These calculated values have been blurred a little, so none is exact

crystal; case; functional; remark; result
Hf0.5Zr0.5O2 in hafnia's polar orthorhombic form, with Hf and Zr in alternate (001) planes; nearest-neighbor pair of Si in place of one Hf atom and a Ga atom occupying a Hf site; approximate HSE06; "the host may rearrange around Ga_Hf–Si_Hf(+2); the host may rearrange around Ga_Hf(+1)"; binding energy of the complex formed via Ga_Hf(+1) + Si_Hf(+1) → Ga_Hf–Si_Hf(+2) 0.61 eV
wurtzite GaN; C at a N site next to Si at a Ga site; approximate HSE06; -; E(+1/0) − E_VBM 0.35 eV